Note: every value here is a machine-learned estimate of the named method's result; none was calculated or measured. Some random noise has been added.

The predicted energy of segregation (dopant at the optimal interface site minus dopant in the semiconductor) for a single Bi atom replacing Si where NiGe meets SiGe (110) (remark: an idealized interface), using surrogate r2SCAN meta-GGA, is -1.86 eV.
Q: What is the surrogate r2SCAN meta-GGA interfacial segregation energy for Ga at a site normally held by Ge at the junction of CoSi (FeSi type) and Ge (111) (remark: an idealized interface)? A: -0.5 eV.
For reference, the surrogate r2SCAN meta-GGA segregation energy per atom (most stable interface position minus a position inside the semiconductor) for interstitial Cl at the Y2Au/Si (001) interface (remark: an idealized interface) is -6.0 eV.
The value we adopt for the surrogate r2SCAN meta-GGA bulk-to-interface segregation energy of an extra Ti atom between lattice sites at the boundary between Si (111) and a film of TiPt3 (remark: an idealized interface) is -2.1 eV.
Density functional theory with surrogate r2SCAN meta-GGA puts the dopant segregation energy (best interface site relative to the semiconductor interior, negative if the interface is preferred) for the Be_Ge substitutional defect at the interface of ScGe on Ge (001) (remark: an idealized interface) at -1.7 eV.
The value we adopt for the surrogate r2SCAN meta-GGA segregation energy per atom (most stable interface position minus a position inside the semiconductor) of the Ge-on-Si substitution placed at the PtTe2-on-Si (110) interface (remark: an idealized interface) is 0.3 eV.
Evaluating the best-site segregation energy for substitutional Te on the Si site located at the Si (001)/HfIr3 boundary (remark: an idealized interface) with surrogate r2SCAN meta-GGA gives about -1.5 eV.
The energy of segregation (dopant at the optimal interface site minus dopant in the semiconductor) for an interstitial Hf atom at the Ge (001) face beneath a layer of La0.6Al0.4O1.5 (remark: an idealized interface; a learned potential made the glass), according to surrogate r2SCAN meta-GGA, is -6.3 eV.
The surrogate r2SCAN meta-GGA prediction for the interfacial segregation energy of the Mo_i defect located at the Si (110)/Cd boundary (remark: an idealized interface) is -1.1 eV.
For the CaSi/Ge (110) interface with the Mo_i defect (remark: an idealized interface), we find the surrogate r2SCAN meta-GGA dopant segregation energy to be -1.0 eV.
